Machine-learning estimates for real and hypothetical materials (not simulated directly):

BaCuO2F (#63) by ML-r2SCAN => effective mass of holes 2.5 m₀
NaHSeO4 (P21/c) by ML-r2SCAN (remark: without LO-TO splitting) => maximum zone-center phonon frequency (no LO-TO splitting) 3200 cm⁻¹
tetragonal InGaAs2 (112) [zincblende (110)]/tetragonal ZnGeAs2 (100) interface by ML-r2SCAN+rVV10 with HSE06 band edges => valence-band edge of InGaAs2 above that of ZnGeAs2 -0.1 eV
Rh (Fm-3m), dilute Ga solute by ML-r2SCAN => impurity solution energy relative to its pure element -1.2 eV
GaSeS (#1), neutral V_Ga center, Ga-rich by ML-r2SCAN => defect formation enthalpy ΔH_f 2.8 eV
SnSb4O12 (#139) by ML-r2SCAN => electron band mass 0.27 m₀
non-crystalline Mg39.8Sc8.2O52 by ML-r2SCAN+rVV10 (remark: a learned potential made the glass) => density 3.1 g/cc
K3Li2F6 (#69) by ML-r2SCAN => plasma energy 0.8 eV